# Neural-network predictions for materials that may not exist

With ML-r²SCAN+rVV10, we obtain for F-43m AlP(110) on R-3c InF3(01-12) (remark: this method failed a lab check) a work of separation of 1.4 J/m².
Calculations on Fm-3m NaF(100) on I4/mmm KAgO(211) with ML-r²SCAN+rVV10 (remark: this method failed a lab check) yield a work of separation of 0.3 J/m².
Calculations on the trigonal MgBr2(0001)/tetragonal Ga2Te5(101) interface with ML-r²SCAN+rVV10 (remark: this method failed a lab check) yield a work of separation of 0.2 J/m².
With ML-r²SCAN+rVV10, we obtain for the cubic Na(110)/tetragonal W5Si3(100) interface (remark: this method failed a lab check) a work of separation of 1.4 J/m².
With ML-r²SCAN+rVV10, we obtain for the tetragonal NbIr(101)/orthorhombic SiSe2(010) interface (remark: this method failed a lab check) a work of separation of 1.6 J/m².
Calculations on the monoclinic GdNbO4(010)/SiO2(001) (I-42d) interface with ML-r²SCAN+rVV10 (remark: this method failed a lab check) yield a work of separation of 2.3 J/m².
With ML-r²SCAN+rVV10, we obtain for the cubic ZnGa2O4(100)/orthorhombic RuGe(001) interface (remark: this method failed a lab check) a work of separation of 2.0 J/m².
With ML-r²SCAN+rVV10, we obtain for the tetragonal HfSiO4(101)/cubic ScNiBi(110) interface (remark: this method failed a lab check) a work of separation of 1.5 J/m².